Estimates, from a fitted model

# ML-estimated Debye temperature [kelvins]; ML-estimated average volume per atom [Å³]; ML-estimated volume modulus [GPa]; ML-estimated formation enthalpy [eV per atom]
CNi2Al | 447 10.28 170 -0.25
ErIr2B2C | 324 12.28 240 -0.58
Mg2Y3C | 318 24.0 59 -0.33
HfAgSi | 344 17.08 140 -0.52
EuFe2As1.36P0.64 | 266 17.74 48 -0.76
SrSnAs2 | 223 28.2 46 -0.68
TmV6Sb6 | 305 19.25 90 -0.35
Ce3Pd4Ge4 | 256 20.3 100 -0.9
Sb3Pd | 210 24.7 80 -0.28
Mn4Ir2O | 343 13.09 160 -0.68
NbSe | 354 17.61 140 -0.78
Ni4Sb5.1Ge6.9 | 301 19.33 100 -0.20
NiS0.83Se1.17 | 332 16.87 80 -0.39
CuGeS | 318 17.61 64 -0.26
NaAs2Ge2 | 245 23.4 38 -0.25
Ti6BPt2 | 388 15.04 180 -0.68
Mo5Ge0.8P2.2 | 429 14.37 250 -0.43
PdCoAl | 350 13.12 170 -0.52
LaFe2P0.9Ge1.1 | 381 16.80 110 -0.74
LiFe2Si | 594 10.86 150 -0.26
Er0.97Dy0.03 | 189 30.6 45 -0.09
ZrPd2S2 | 239 17.31 110 -1.1
F2Sb2Ca (I4/mmm) | 237 21.5 46 -2.2
Ti4Pd2O | 312 14.12 190 -1.2